Ag3Ge3ClF12 in C2/m was studied in ML-hybrid DFT (HSE06), where its predicted E_g equals 3.52 eV. MgCaZn₂Be₄Te₈ in No. 2 was studied in ML-DD-RSH-CAM with spin-orbit coupling, where its predicted E_g equals 2.64 eV. ordered Ba₀.₂₅Sr₀.₃₇₅Ca₀.₃₇₅B₂S₄ in No. 2 was studied in ML-HSEsol, where its predicted E_g equals 3.72 eV. Within ML-hybrid DFT (HSE06), Ag₃Pb₃S₈ in No. 166 is found to have a predicted E_g of 0.00 eV. ZnCoNb2O7 in C2 was studied in ML-hybrid DFT (HSE06), where its predicted E_g equals 3.70 eV. Within ML-GW (G₀W₀@r2SCAN), La₄SbO₄I in No. 65 is found to have a predicted E_g of 2.21 eV. Sr₄YbTiGe₇B₃O₂₆ in No. 2 was studied in ML-hybrid DFT (HSE06), where its predicted E_g equals 4.78 eV. Zn₇EuHf₈F₄₈ in No. 148 was studied in ML-PBE0, where its predicted E_g equals 3.47 eV. Within ML-hybrid DFT (HSE06), ThRh3Ag2 in P-3m1 is found to have a predicted E_g of 0.00 eV. Within ML-hybrid DFT (HSE06), GeGaSi2 in C2/m is found to have a predicted E_g of 0.69 eV. Within ML-hybrid DFT (HSE06), SrCo₃Br₈ in No. 14 is found to have a predicted E_g of 3.76 eV. MgGa₂SiP₄ in No. 31 was studied in an ML model of an optimally tuned hybrid with spin-orbit coupling, where its predicted E_g equals 2.46 eV.